Machine-learning estimates, not calculations

wurtzite GaN (space group P63mc), Ti-on-Ga substitution with a single Li atom replacing Ga as its nearest neighbour by ML-HSE06 => reaction energy gain for Li_Ga(-2) + Ti_Ga(+1) → Li_Ga–Ti_Ga(-1) 1.26 eV
4H-SiC, complex of germanium on the silicon site and tellurium on the carbon site by surrogate HSE06 => equilibrium binding energy at the valence band's top -0.08 eV
bulk 2H-MoS2, Hf on Mo's site next to Si on Mo's site by ML-HSE06 => binding energy when E_F lies at mid-gap 0.09 eV
HfZrO4 (space group Pc), interstitial Fe paired with a N atom at an interstitial site, an ordered alloy by ML-estimated HSE06 => binding energy (positive if they attract) (Fe_i(+2) + N_i(+2) → Fe_i–N_i(+4)) -0.08 eV
α-quartz SiO2, substitutional Se on the O sublattice beside a C atom occupying a Si site by ML-predicted HSE06 => pair binding energy (C_Si(0) + Se_O(0) → C_Si–Se_O(0)) 1.14 eV
zinc-blende InP, Sn_In-N_i pair by ML-HSE06 => charge-neutral pair binding energy 1.09 eV
rutile TiO2, nearest-neighbor pair of a beryllium atom at an interstitial site and a fluorine atom occupying an oxygen site by ML-estimated HSE06 => binding energy (positive if they attract) (between neutral defects) 0.02 eV
litharge-type SnO, substitutional Zr on the Sn site next to an empty O lattice site by estimated HSE06 => neutral-state association energy -0.11 eV